Surrogate-model predictions

compound, functional, remark, work of separation per unit area [J m-2]
B2 ErMg(100) on top of trigonal Ge2Sb2Te5(0001), ML-estimated r2SCAN+rVV10, this method failed a lab check: work of separation, 2.6
hcp Lu(0001) on top of β-Mg2V2O7(001), ML-estimated r2SCAN+rVV10, this method failed a lab check: work of separation, 3.1